ML-HSE06 + SOC predicts that a Zn<sub>0.625</sub>Mg<sub>0.375</sub>S<sub>0.9375</sub>Te<sub>0.0625</sub>/Si<sub>0.9375</sub>Ge<sub>0.0625</sub> heterostructure, coherently strained to (110)-oriented Ge (remark: this method failed a lab check) has a band offset CBM(Si<sub>0.9375</sub>Ge<sub>0.0625</sub>) − CBM(Zn<sub>0.625</sub>Mg<sub>0.375</sub>S<sub>0.9375</sub>Te<sub>0.0625</sub>) of -0.34 eV. ML-DFT-r2SCAN gives the (001) facet of triclinic Mg<sub>23</sub>HgN<sub>16</sub> (#1) a surface energy of 1.34 J m⁻². ML-r²SCAN+rVV10 predicts that the CuAu(101)/LaB<sub>6</sub>(111) interface (remark: this method failed a lab check) has a work of interfacial separation per unit area of 1.77 J m⁻². ML-DFT-HSE06 gives Li2MgGa4Te8 (P1) an estimated E<sub>gap</sub> of 2.19 eV. ML-r²SCAN with HSE06 band edges predicts that H at an interstitial site in monoclinic Tl<sub>4</sub>Ti<sub>3</sub>S<sub>14</sub> (#15) (defect formation energy minimized over growth conditions) (remark: further charges may be stable) has a ΔH<sub>f</sub> (E<sub>F</sub> = E<sub>VBM</sub> + E<sub>g</sub>/2) of 1.01 eV. ML-r²SCAN with HSE06 band edges predicts that Al on Si's site in BaSr2MgSi2O8 (P-3m1) (remark: further charges may be stable) has a (0/-1) defect level above the top of the valence band of 1.19 eV. ML-DFT-HSE06 predicts that GaAlSeS2 (P3c1) has an estimated E<sub>gap</sub> of 2.88 eV. ML-DFT-r2SCAN predicts that orthorhombic Ta<sub>3</sub>Al<sub>2</sub> (#65) has a formation energy per atom of -0.26 eV/atom. ML-DFT-r2SCAN gives a neutral O vacancy in monoclinic BaPbO<sub>2</sub> (#15) (O-rich regime) a defect formation energy of 3.94 eV. ML-DFT-HSE06 gives CaSnGe2S6 (C2/c) an estimated E<sub>gap</sub> of 1.99 eV. ML-GW (G0W0 from r²SCAN) gives rhombohedral Ca<sub>16</sub>Ti<sub>15</sub>PoO<sub>48</sub> (#148) an estimated E<sub>gap</sub> of 3.20 eV. ML-r²SCAN+rVV10 with HSE06 band edges gives the CoAl(110)/PbF<sub>2</sub>(111) interface an n-SBH of 2.24 eV. ML-r²SCAN with HSE06's shift predicts that amorphous LaHfSiO<sub>x</sub> (La:Hf:Si = 70:26:4) (remark: a learned potential made the glass; this method failed a lab check) has an estimated band gap energy by the Tauc method of 5.24 eV. ML-RPBE predicts that the (10-11) facet of trigonal Zr<sub>3</sub>Ta<sub>6</sub>Pb<sub>14</sub>C<sub>7</sub> (#150) has an oxygen adsorption energy calculated with the RPBE functional of -0.75 eV. ML-HSE06 + SOC gives InAs0.875Sb0.125/In0.6875Ga0.3125P on GaSb(001) (remark: this method failed a lab check) a band offset CBM(In<sub>0.6875</sub>Ga<sub>0.3125</sub>P) − CBM(InAs<sub>0.875</sub>Sb<sub>0.125</sub>) of 0.44 eV. ML-DFT-r2SCAN predicts that the Si(110)–NbS interface has a specific interfacial energy of 0.63 J m⁻².